A fitted model's guesses (not first-principles results).

tetragonal WOCl2Br [P42/mnm, #136], (110) slab by ML-DFT-r2SCAN → surface energy σ 0.04 J m-2
orthorhombic AlSiCN [Pmm2, #25], (122) slab by ML-DFT-r2SCAN → surface energy σ 2.68 J m-2
tetragonal SrPd2S3 [P41212, #92], (110) slab by ML-r2SCAN+rVV10 → surface energy σ 0.86 J m-2
monoclinic C18H8N5S2 [P21/m, #11], (001) slab by ML-r2SCAN+rVV10 → surface energy σ 0.15 J m-2
trigonal Zr6Si [P-3, #147], (10-11) slab by ML-DFT-r2SCAN → surface energy σ 1.84 J m-2
monoclinic ordered AgInS0.5Se1.5 [C2, #5], (11-1) slab by ML-r2SCAN+rVV10 → surface energy σ 0.48 J m-2
FeO3 [I41/amd], (100) surface by ML-r2SCAN+rVV10 → surface energy σ 0.33 J m-2
orthorhombic AlFe4Ag3Sb11 [Imm2, #44], (021) slab by ML-r2SCAN+D4 → surface energy σ 0.64 J m-2
tetragonal ordered Mg3As1.5P0.5 [P42/nmc, #137], (001) slab by ML-r2SCAN+rVV10 → surface energy σ 0.80 J m-2
orthorhombic ordered In0.2Al0.8Sb [Imm2, #44], (010) slab by ML-r2SCAN+rVV10 → surface energy σ 0.69 J m-2
tetragonal BiZr2O2 [I4/mmm, #139], (110) slab by ML-r2SCAN+rVV10 → surface energy σ 1.23 J m-2
tetragonal LiCa2LuHf3ZrO12 [P41, #76], (102) slab by ML-DFT-r2SCAN → surface energy σ 1.44 J m-2
Y3CuO [Pm-3m], (100) surface by ML-r2SCAN+rVV10 → surface energy σ 1.21 J m-2
tetragonal HfAlSi [P4/nmm, #129], (001) slab by ML-DFT-r2SCAN → surface energy σ 1.24 J m-2
LuCuSe2 [P3m1], (11-20) surface by ML-r2SCAN+rVV10 → surface energy σ 0.77 J m-2
rhombohedral Al2Cr2Ga4Si3C [R3, #146], (01-12) slab by ML-DFT-r2SCAN → surface energy σ 1.14 J m-2